Estimated by a model fitted to DFT

Q: What does ML-HSE06 give for the Na_Sn-Zn_Sn pair in tetragonal rutile SnO2?
A: The E_B (neutral) is 1.76 eV.

Q: What does estimated HSE06 give for a nearest-neighbor pair of the Si vacancy and Lu on the C site in 3C-SiC (F-43m)?
A: The binding energy (positive if they attract) (Lu_C(+2) + v_Si(0) → Lu_C–v_Si(+2)) is 5.2 eV.

Task: estimate the ML-estimated HSE06 result for a single Cu atom replacing Sn adjacent to the Na_i defect in alpha-SnO.
Answer: binding energy of the 0 complex 0.55 eV

Task: estimate the estimated HSE06 result for Sb atom at an interstitial site in charge state +3 in θ-Al2O3.
Answer: migration barrier 1.43 eV

Task: estimate the ML-estimated HSE06 result for the nearest-neighbour configuration of an extra Li atom between lattice sites and a single Al interstitial in wurtzite AlN (remark: shallow levels aren't counted).
Answer: thermodynamic +2/0 level above the valence band 4.38 eV

Task: estimate the ML-predicted HSE06 result for the Zn-on-W substitution next to Si at a site normally held by W in bulk 2H-WSe2 (remark: shallow levels aren't counted).
Answer: 0/-1 thermodynamic level (from VBM) 0.41 eV

Q: What does ML-HSE06 give for the Sc_Mo substitutional defect next to F at a site normally held by S in molybdenite (MoS2) (P63/mmc)?
A: The energy released by the reaction F_S(0) + Sc_Mo(-1) → F_S–Sc_Mo(-1) is 1.66 eV.

Task: estimate the surrogate HSE06 result for an Ag_Be substitution next to hafnium in place of one beryllium atom in wurtzite BeO (P63mc).
Answer: fixed-charge binding energy for Ag_Be(-1) + Hf_Be(-2) → Ag_Be–Hf_Be(-3) 0.15 eV

Task: estimate the estimated HSE06 result for Sn at a site normally held by Ga and an interstitial Li atom side by side in ZB GaAs (remark: shallow levels aren't counted).
Answer: transition level above valence band (+2/0) 1.21 eV

Q: What does estimated r2SCAN give for N migration by the vacancy mechanism in HfO2 (P21/c) (monoclinic, on O's site, paired with a vacancy of O, charge +1)?
A: The migration barrier is 2.27 eV.

Q: What does surrogate r2SCAN give for Ti hopping via vacancies in Ge (Fd-3m) (diamond-cubic, on Ge's site, paired with a vacancy of Ge, charge +1)?
A: The migration barrier is 1.34 eV.

Task: estimate the ML-predicted HSE06 result for a K atom occupying a Hf site paired with a W atom occupying a Hf site in Hf0.5Zr0.5O2 in hafnia's polar orthorhombic form, with Hf and Zr in alternate (001) planes (remark: shallow levels aren't counted).
Answer: transition level for -3/-4 relative to the VBM 5.14 eV

Q: What does ML-estimated HSE06 give for Na on Si's site next to a vacancy of Si in β-Si3N4?
A: The binding energy (positive if they attract) (between neutral defects) is 3.13 eV.

Q: What does estimated r2SCAN give for Mo interstitial in the +2 charge state in bixbyite In2O3?
A: The kinetic barrier to long-range diffusion is 1.43 eV.

Task: estimate the ML-predicted HSE06 result for La replacing a Si atom paired with Zr substituting for Hf in HfSiO4 (I41/amd).
Answer: complex binding energy, La_Si(+1) + Zr_Hf(0) → La_Si–Zr_Hf(+1) 0.28 eV

Task: estimate the ML-predicted HSE06 result for Sr substituting Ga and migrating via a Ga vacancy [-4] in GaN (P63mc) (wurtzite).
Answer: activation energy for migration 2.62 eV

Q: What does surrogate r2SCAN give for interstitial Cr diffusion in BN (F-43m) (zinc-blende, charge +3)?
A: The migration enthalpy is 2.48 eV.

Q: What does ML-HSE06 give for a vacancy left by a missing Zn atom immediately neighbouring a vacancy on the Zn sublattice in zinc-blende ZnTe (remark: shallow levels aren't counted)?
A: The location of ε(-2/-3) above the valence band edge is 1.07 eV.

Q: What does ML-HSE06 give for one Mg atom in place of a host Ti atom next to interstitial Fe in rutile TiO2 (P42/mnm)?
A: The fixed-charge binding energy (q = +1) is 0.68 eV.

Q: What does ML-estimated r2SCAN give for interstitially diffusing Ga in the +1 charge state in WS2 (bulk 2H)?
A: The rate-limiting migration barrier is 1.28 eV.

Q: What does ML-estimated HSE06 give for a single Cl interstitial and a single N interstitial side by side in diamond (remark: shallow levels aren't counted)?
A: The transition level above valence band (+1/0) is 1.52 eV.

Q: What does surrogate HSE06 give for a complex of Si substituting for Zr and Ni occupying one Zr site at nearest-neighbour separation in monoclinic ZrO2?
A: The binding energy at E_F = the conduction band's bottom is -0.12 eV.

Task: estimate the ML-estimated HSE06 result for Ca on Ga's site next to interstitial O in zinc-blende GaSb.
Answer: binding energy of the -1 complex 0.26 eV

Task: estimate the ML-predicted HSE06 result for an O atom occupying a P site paired with a P_i interstitial in zinc-blende GaP (F-43m).
Answer: binding energy with the Fermi level at mid-gap 2.06 eV